Surrogate-model predictions

Task: estimate the ML-estimated hybrid DFT (HSE06) result for a Sc-on-Si substitution complexed with an Ag-on-Si substitution in 4H-silicon carbide in P6_3mc, hexagonal.
Answer: binding energy (positive if they attract) (Ag_Si(-3) + Sc_Si(-1) → Ag_Si–Sc_Si(-4)) -1.18 eV

Q: What does surrogate hybrid DFT (HSE06) give for La on Zr's site next to interstitial Li in monoclinic ZrO2 in P21/c?
A: The binding energy (positive if they attract) (La_Zr(-1) + Li_i(0) → La_Zr–Li_i(-1)) is 0.21 eV.

Q: What does ML-estimated hybrid DFT (HSE06) give for a Sc-on-Al substitution complexed with a Hf-on-Al substitution in α-aluminium oxide (remark: shallow levels aren't counted)?
A: The transition level above valence band (+1/0) is 6.34 eV.

Q: What does ML-predicted hybrid DFT (HSE06) give for a Mn interstitial complexed with a Ge-on-Ga substitution in wurtzite gallium(III) nitride (remark: shallow levels aren't counted)?
A: The transition level above valence band (+1/0) is 3.12 eV.